These calculated values have been blurred a little, so none is exact

approximate HSE06 predicts that the C_O-C_O complex in monoclinic HfO2 (remark: C_O–C_O(+6) may not be converged; C_O–C_O(+4) has rearranged away from the named sites; a level of C_O–C_O may be missing) has a position of the +6/+4 level above the VBM of 1.62 eV.
approximate HSE06 predicts that a vacant N site paired with the B_Al substitutional defect at nearest-neighbour distance in 2H-AlN (remark: B_Al–v_N can rearrange into a lower defect) has a transition level above valence band (0/-1) of 5 eV.
approximate HSE06 gives the Li interstitial and Ge on the Si sublattice on neighbouring sites in quartz (SiO2) (P3221) a +1/-1 level, VBM-referenced of 5.96 eV.